# Output of a DFT surrogate for real and hypothetical materials

| compound | symmetry | case | functional | remark | result |
|---|---|---|---|---|---|
| As2O2Te | I4/mmm | - | ML-r²SCAN, quasi-harmonic to first order | - | average linear CTE at room temperature (r2SCAN) 23 10⁻⁶/K |
| H28C29N4O4 | P-1 | (011) surface | ML-DFT-r2SCAN | - | E_vac − E_VBM 5.2 eV |
| a-Si0.65Ta0.16Mg0.11Ti0.08O1.97 | - | - | an ML model of a learned potential | - | mass per unit volume 3.2 g/cm3 |
| Ag2MgSrZn | I4mm, tetragonal | (101)-oriented surface | ML-DFT-r2SCAN | - | surface formation energy 0.8 J m-2 |
| amorphous Zr67La22Al11 oxide | - | - | ML-DFT-r2SCAN | a learned potential made the glass | static relative permittivity 23 |
| Au2BiP2 | Cmcm, orthorhombic | (110)-oriented surface | ML-DFT-r2SCAN | - | surface formation energy 0.6 J m-2 |
| SrIn2P2 | P63/mmc | Ge on P's site, in the growth that favours it most | ML-r²SCAN+rVV10 with HSE06 band edges | further charges may be stable | formation energy for EF in the middle of the band gap 0.0 eV |
| AgIn3P2Se2 | P-4m2, tetragonal | - | ML-DFT-r2SCAN | - | formation energy per atom -0.4 eV atom⁻¹ |
| Ge6O | P-31c, trigonal | O vacancy hopping, path: the easiest | ML-r²SCAN on a learned potential's paths | - | migration energy barrier 1.7 eV |
| amorphous Ta43Ni39La18 oxide | - | - | ML-r²SCAN with HSE06's shift | a learned potential made the glass; this method failed a lab check | predicted Tauc optical gap 4.6 eV |
| interface of HgZnS (Hg fraction 0.375) with InP, coherently strained to (110)-oriented GaSb | - | - | ML-HSE06+SOC | this method failed a lab check | valence band offset ΔEv (positive if lower in InP) -0.3 eV |
| fcc zinc | - | dilute solid solution of manganese | ML-DFT-r2SCAN | - | solution energy relative to the elemental solute 0.0 eV |
| Ba3HfSe5 | C2/m, monoclinic | Hf–Se antisite pair, charge: 0 | ML-DFT-r2SCAN | - | site-exchange energy for two neighboring atoms 6.2 eV |
| Ag2GeLa2S5 | P31m, trigonal | - | ML-DFT-r2SCAN | - | r2SCAN electronic dielectric constant 7.5 |
| a-La0.81Al0.19O1.5 | - | - | ML-r²SCAN with HSE06's shift | a learned potential made the glass; this method failed a lab check | predicted Tauc optical gap 5.1 eV |
| interface of Sr0.5Ca0.5SnO3 with PbZrO3, coherently strained to (001)-oriented AgTaO3 | - | - | an ML model of a dielectric-dependent hybrid+SOC | this method failed a lab check | conduction band offset ΔEc (positive if lower in Sr0.5Ca0.5SnO3) 0.1 eV |
| Sc4AsTe2Se | P2/m | - | ML-r²SCAN+rVV10 | - | K0 80 GPa |
| amorphous boron silicon yttrium oxynitride (Si/(B+Si+Y) = 0.4, Y/(B+Si+Y) = 0.11, N/(N+O) = 0.47) | - | - | ML-r²SCAN with HSE06's shift | a learned potential made the glass; this method failed a lab check | predicted Tauc optical gap 4.8 eV |
| TiAl (101)/rock salt-structured BaO (001) | - | - | ML-r²SCAN+rVV10 with HSE06 band edges | - | Ec − EF at the interface 0.1 eV |
| CdCl6FrLa | P-31c, trigonal | - | ML-r²SCAN+rVV10 | - | electron band mass 1.8 m_0 |
| magnesium indium selenide (MgIn2Se4) | P-42m, tetragonal | - | ML-r²SCAN+rVV10 | - | electron band mass 0.18 m_0 |
| a-Ge0.07As0.26S0.67 | - | - | ML-r²SCAN+D3 | a learned potential made the glass | predicted band gap excluding tail states 2.3 eV |
| amorphous silicon zirconium oxynitride (Zr/(Si+Zr) = 0.22, N/(N+O) = 0.22) | - | - | an ML model of a learned potential | - | mass per unit volume 3.0 g/cm3 |
| Ca4Y | Cmcm, orthorhombic | - | ML-DFT-r2SCAN | - | Drude plasma energy ħΩ_p 2.3 eV |